* Sc8GeAs3Te4 [R-3m]: ML-DFT-r2SCAN cohesive energy of the solid 4.81 eV per atom
* Rb2K2ZnP2 [R-3m]: ML-r2SCAN+rVV10 cohesive energy of the solid 2.20 eV per atom
* CsLa8Au2K2As5Te2 [R3m]: ML-r2SCAN+rVV10 cohesive energy of the solid 4.60 eV per atom
* C15H13IN2OS [P-1]: ML-r2SCAN+rVV10 cohesive energy of the solid 4.97 eV per atom
* NaSe [Fm-3m]: ML-DFT-r2SCAN cohesive energy of the solid 2.69 eV per atom
* CaAu2Ba3 [C2/m]: ML-DFT-r2SCAN cohesive energy of the solid 3.08 eV per atom
* Ra12Cu10Zr11O39 [P-42m]: ML-DFT-r2SCAN cohesive energy of the solid 5.99 eV per atom
* PbThTe6 [Amm2]: ML-DFT-r2SCAN cohesive energy of the solid 3.47 eV per atom
* SrRh6ZnAs3 [P-6m2]: ML-DFT-r2SCAN cohesive energy of the solid 4.66 eV per atom
* Sc3In4GaNi8S20 [P-1]: ML-r2SCAN+rVV10 cohesive energy of the solid 4.47 eV per atom
* IrPdZr [P3m1]: ML-DFT-r2SCAN cohesive energy of the solid 6.42 eV per atom
* Zr10Sc5Nb2Os4N15 [C2/m]: ML-DFT-r2SCAN cohesive energy of the solid 7.03 eV per atom